| crystal | space group | case | theory | result |
|---|---|---|---|---|
| ZnCd2SeS2 | F-43m | at T = 300 K | ML-r2SCAN+rVV10 | isotopically pure lattice thermal conductivity 7.8 W/(m K) |
| Ca2MgZn3As4 | P31m | at T = 300 K | ML-r2SCAN+rVV10 | isotopically pure lattice thermal conductivity 2.94 W/(m K) |
| Pd2Lu2O7 | Fd-3m | at T = 300 K | ML-r²SCAN | isotopically pure lattice thermal conductivity 11.0 W/(m K) |
| Zn2AsBr | Pnma | - | ML-r²SCAN | mean lattice thermal conductivity with one isotope of each element at 300 K by the Boltzmann equation in r2SCAN 0.87 W/(m K) |
| ScIn(LuO3)2 | R-3 | at T = 300 K | ML-r²SCAN | isotopically pure lattice thermal conductivity 7.2 W/(m K) |
| PbGaTaO5 | C2/c | temperature: 300 | ML-r²SCAN | mean lattice thermal conductivity with one isotope of each element at 300 K by the Boltzmann equation in r2SCAN 2.09 W/(m K) |
| TlGaSiS | C2/c | - | ML-r2SCAN+rVV10 | mean lattice thermal conductivity with one isotope of each element at 300 K by the Boltzmann equation in r2SCAN 2.07 W/(m K) |
| Mg3ZrCd3Te3S5 | P-1 | temperature: 300 | ML-r2SCAN+rVV10 | mean lattice thermal conductivity with one isotope of each element at 300 K by the Boltzmann equation in r2SCAN 1.94 W/(m K) |
| MnPdPt2O6 | Cmmm | at T = 300 K | ML-r2SCAN+U | isotopically pure lattice thermal conductivity 30.7 W/(m K) |
| Ca2HgZnS4 | I-42m | - | ML-r2SCAN+rVV10 | mean lattice thermal conductivity with one isotope of each element at 300 K by the Boltzmann equation in r2SCAN 1.48 W/(m K) |
| BaNbO2P | P4mm | at T = 300 K | ML-r²SCAN | isotopically pure lattice thermal conductivity 8.7 W/(m K) |
| CdAl2O4 | I41/amd | at T = 300 K | ML-r2SCAN+U | isotopically pure lattice thermal conductivity 10.6 W/(m K) |